1. Sn2Sc2CsFrCl12 [P312]: ML-r2SCAN+rVV10 effective mass of a hole (m*_h) 11.9 m0
2. La2AlCrS6 [P21/c]: ML-r2SCAN effective mass of a hole (m*_h) 1.02 m0
3. Ba7Ca2Mn5O20 [C2]: ML-r2SCAN+U effective mass of a hole (m*_h) 15.9 m0
4. Na3Mg6ScP6O24 [R-3c]: ML-r2SCAN effective mass of a hole (m*_h) 5.6 m0